Approximate values from a learned model for possibly hypothetical materials (not calculations):

| crystal | symmetry | case | functional | κph with boundary scattering for 100 nm grains [W/(m·K)] |
|---|---|---|---|---|
| CuScO2 | R-3m | at 300 K | ML-DFT (r2SCAN) | 12.5 |
| cobalt(II) chromate (CoCrO4) | Cmcm | 300 K | ML-r²SCAN+U | 5.8 |
| CaMg2P2 | P-3m1 | at 300 K | ML-DFT (r2SCAN) | 5.7 |
| Al2V2Zn4Se3O9 | R3 | at 300 K | ML-r²SCAN+U | 3.18 |
| S9Sc2Sr3Te | P6_3mc | 300 K | ML-DFT (r2SCAN) | 0.82 |
| BLaS4Sr | P2_1/m | 300 K | ML-DFT (r2SCAN) | 0.85 |
| Mn2HfGe4O12 | P4/nbm | at 300 K | ML-r²SCAN+U | 2.73 |
| AsO12Sb2VZn2 | P2_1 | 300 K | ML-DFT (r2SCAN) | 2.85 |
| O5Sc2Ti | Pnma | 300 K | ML-r²SCAN+U | 3.46 |
| Na5ReN4 | Pmmn | at 300 K | ML-DFT (r2SCAN) | 2.35 |
| Ag4K2Se3 | P-6m2 | 300 K | ML-r²SCAN+rVV10 | 0.51 |
| Cl7Cu2Eu | C2/c | 300 K | ML-DFT (r2SCAN) | 0.69 |
| Ge3HfO8 | Immm | 300 K | ML-DFT (r2SCAN) | 9.5 |
| AlRuO4 | I41/a | at 300 K | ML-DFT (r2SCAN) | 10.7 |
| CoInO3 | Pnma | 300 K | ML-DFT (r2SCAN) | 5.2 |
| Ag2Ba2In4S3Te4 | C2 | 300 K | ML-r²SCAN+rVV10 | 0.45 |